Machine-learning estimates, not calculations

ML-predicted HSE06 gives the Si_O-Ta_Hf pair in monoclinic HfO2 (remark: shallow levels aren't counted) a -1/-2 level relative to the VBM of 5.22 eV.